Rough figures, taken from calculations and perturbed at random.

In this work, the n-SBH change for substitutional Ga on Si site 1 (3 Ge and 1 Si neighbors) in layer 3 of the a-Ti0.50(Si,Ge)0.50/Si0.5Ge0.5 interface (sample 4) at the approximate r2SCAN (VASP, relaxed) level is about 0.29 eV.
For substitutional Ga on Ge or Si sites at the Ge/Si(111) interface (1.95·10¹⁴ at./cm²), the segregation energy from bulk Ge expected from approximate DFT-HSE06 is 0.15 eV.
For technetium in gold at 500 K, the approximate DFT-r2SCAN minimum segregation energy is 0.17 eV.
Approximate DFT-r2SCAN predicts the energy barrier for migration within the (0 0 1) plane for diffusion of interstitial Cr in bulk 2H-molybdenum(IV) sulfide (charge state +1, unpaired electrons: 5) to be 0.4 eV.
Applied to the In-vacancy pair (In_Ga–V_N) in wurtzite gallium(III) nitride (P63mc) (remark: at or just beyond a band edge in HSE06), approximate DFT-HSE06 gives the (0/1-) acceptor level below the conduction band as about 0.0 eV.
The approximate r2SCAN+rVV10 with HSE06 band edges number for the Schottky barrier to the conduction band of Mo3Te4(01-12)/BiSe2(100) (remark: this method failed a lab check: a barrier's change between two metals on one substrate) is 0.58 eV.
The approximate HSE06 + SOC data give the Ev(Al0.4375Ga0.5625N) - Ev(Al0.0625Ga0.9375N) for Al0.4375Ga0.5625N/Al0.0625Ga0.9375N on GaN(10−10) (remark: this method failed a lab check: barrier for holes) as about -0.16 eV.
Estimated per-defect segregation energy for a Σ9(114) grain boundary in Mo with O in hole 2 (approximate r2SCAN (VASP, on a learned potential's structure, cutoff ev: 450, mesh ang: 32, semicore: True)): -1.90 eV.
Next is S incorporated on the O sublattice in bixbyite indium sesquioxide (remark: the host may rearrange around S_O(+6); S_O(+6) may not be converged; the host may rearrange around S_O(+4); S_O(+4) may not be converged), where approximate PBE0 puts the (6+/4+) transition level above the valence band at about 0.80 eV.
If you need the E_bind (positive means attraction) for neutral pair from neutral constituents for the Sc-Y pair (Sc_Hf–Y_Zr) in ordered Hf0.5Zr0.5O2 (Pc, ordered mixed crystal), approximate DFT-HSE06 gives about 0.6 eV.
Method: approximate DFT-r2SCAN; property: 3D migration barrier; structure: Li migration by the interstitial mechanism in CdTe (F-43m, zinc-blende, charge +1); value: about 0.10 eV.
